Surrogate-model predictions

diamond cubic Si, complex formed by a C interstitial and a Si self-interstitial; ML-HSE06; binding energy (positive if they attract) (between neutral defects): 3.27 eV
HfO2 in Pca21, Li on Hf's site next to Sr on Hf's site; ML-HSE06 (remark: shallow levels aren't counted); transition level below conduction band (-2/-3): 4.39 eV
wurtzite GaN in P6$_{3}$mc, No. 186, complex formed by Mn replacing Ga and Y replacing Ga; ML-HSE06; binding energy (positive if they attract) (Mn_Ga(0) + Y_Ga(0) → Mn_Ga–Y_Ga(0)): 0.24 eV
bixbyite In2O3 in Ia-3, La on In's site next to interstitial F; ML-estimated HSE06; binding energy (positive if they attract) (Fermi level at the conduction band's bottom): 0.56 eV
monoclinic ordered Hf$_{0.5}$Zr$_{0.5}$O$_{2}$ in Pc, No. 7, complex formed by Ag replacing Hf and Ga replacing Hf, ordered arrangement of the alloy atoms; ML-estimated HSE06; binding energy (positive if they attract) (Ag_Hf(-1) + Ga_Hf(-1) → Ag_Hf–Ga_Hf(-2)): 0.47 eV
zinc-blende InP, complex formed by B replacing In and a F interstitial; ML-estimated HSE06 (remark: shallow levels aren't counted); transition level below conduction band (0/-1): 0.8 eV
β-Ga$_{2}$O$_{3}$ in C2/m, No. 12, complex formed by Ti replacing Ga and a H interstitial; ML-estimated HSE06 (remark: shallow levels aren't counted); transition level above valence band (+2/+1): 3.12 eV
cubic GaP, complex formed by Al replacing Ga and In replacing Ga; ML-predicted HSE06; binding energy (positive if they attract) (Al_Ga(0) + In_Ga(0) → Al_Ga–In_Ga(0)): 0.02 eV